Task: estimate the ML-r²SCAN+rVV10 result for trigonal BaYC [P3m1].
Answer: interband part of Im ε(ω) at a photon energy of 3 eV 7.54

Task: estimate the ML-r2SCAN result for tetragonal LaSi$_8$Ga$_4$ [I4/mmm].
Answer: interband part of Im ε(ω) at a photon energy of 1.25 eV 41.5

Task: estimate the ML-r2SCAN result for cubic Ca$_3$GaO [Pm-3m].
Answer: Poisson's ratio ν 0.218

Task: estimate the ML-r2SCAN result for tetragonal YAu$_4$Ru$_3$ [P4/mmm].
Answer: ρλ 16.4 ×10⁻¹⁶ Ω m²

Task: estimate the ML-r²SCAN+rVV10 result for RaTeO3 [Pnma].
Answer: effective electron mass in the c direction 2.9 m₀

Task: estimate the ML-r²SCAN+rVV10 result for Rb2TiSbS3O2 [P212121].
Answer: density 3.35 g/cm3

Q: What does ML-r2SCAN give for NaLiDy2Se4 [P63/mmc] (at 300 K)?
A: The upper cut-off frequency enclosing 50% of the integrated spectral thermal conductivity κ(ω) is 47.7 cm⁻¹.

Q: What does ML-r²SCAN+rVV10 give for orthorhombic Cs$_5$NaMo$_2$As$_2$Se$_2$S$_{12}$ [Immm] (at 300 K)?
A: The upper cut-off frequency enclosing 50% of the integrated spectral thermal conductivity κ(ω) is 21.8 cm⁻¹.